compound & symmetry & functional & remark & highest Γ-point phonon frequency [cm-1] \\
\hline
O5PV & P2_12_12_1 & ML-DFT-HSE06 & without LO-TO splitting & 1230 \\